Estimated by a model fitted to DFT

ZnSnSb$_2$(110) covered by Ni(110)
functional: ML-estimated r2SCAN+rVV10
remark: this method failed a lab check: work of separation
ideal work of separation: 2.9 J/m^2

MgB$_2$(10$\bar{1}$1) covered by MgAg(110)
functional: ML-estimated r2SCAN+rVV10
ideal work of separation: 1.79 J/m^2

I41/amd YSi2(001) on Pm-3m RbAu(100)
functional: ML-estimated r2SCAN+rVV10
remark: this method failed a lab check: work of separation
ideal work of separation: 1.51 J/m^2

Cmcm CaSO4(010) on Fm-3m SnTe(100)
functional: ML-estimated r2SCAN+rVV10
ideal work of separation: 0.23 J/m^2

c-BN(110) covered by AlF$_3$(01$\bar{1}$2)
functional: ML-estimated r2SCAN+rVV10
ideal work of separation: 0.57 J/m^2

Nb$_4$O$_5$(100) covered by NiSb(10$\bar{1}$1)
functional: ML-estimated r2SCAN+rVV10
ideal work of separation: 3 J/m^2

P4/mmm MnPt(101) on Pm-3m PrMg(110)
functional: ML-estimated r2SCAN+rVV10
ideal work of separation: 2.74 J/m^2

YMg(111) covered by HfMo$_2$(111)
functional: ML-estimated r2SCAN+rVV10
ideal work of separation: 4.05 J/m^2

NiAs(10$\bar{1}$1) covered by NbAs(001)
functional: ML-estimated r2SCAN+rVV10
ideal work of separation: 3.81 J/m^2

CaZrO$_3$(001) covered by LaFeO$_3$(100)
functional: ML-estimated r2SCAN+rVV10
ideal work of separation: 2.63 J/m^2

PbO(100) covered by KTbS$_2$(10$\bar{1}$4)
functional: ML-estimated r2SCAN+rVV10
ideal work of separation: 0.33 J/m^2

CuAu$_3$(100) covered by CoGe(001)
functional: ML-estimated r2SCAN+rVV10
ideal work of separation: 2.92 J/m^2

PtTe(0001) covered by NdZn(110)
functional: ML-estimated r2SCAN+rVV10
ideal work of separation: 1.66 J/m^2

Fm-3m Cu(100) on Ccce AuSn4(110)
functional: ML-estimated r2SCAN+rVV10
ideal work of separation: 2.22 J/m^2

HfSi$_2$(010) covered by Ti(10$\bar{1}$0)
functional: ML-estimated r2SCAN+rVV10
ideal work of separation: 4.79 J/m^2

Hf(0001) on top of β-NaFeO2-structured MgSiN$_2$(100)
functional: ML-estimated r2SCAN+rVV10
remark: this method failed its lab check
ideal work of separation: 2.73 J/m^2